Estimated by a model fitted to DFT

When MgSe(100) (Fm-3m)/RbLaS2(10-11) (R-3m) is calculated with ML-predicted r²SCAN+rVV10, the work of separation is 0.3 J/m².
When TiSi2(010) (Fddd)/TaAs(001) (I41md) is calculated with ML-predicted r²SCAN+rVV10, the work of separation is 4.06 J/m².
When C2/m NbTe2(20-1) on Pnma BaBr2(100) is calculated with ML-predicted r²SCAN+rVV10 (remark: this method failed a lab check: work of separation), the work of separation is 0.25 J/m².
When NdCd(111) (Pm-3m)/ScCl3(0001) (R-3) is calculated with ML-predicted r²SCAN+rVV10 (remark: this method failed a lab check: work of separation), the work of separation is 0.58 J/m².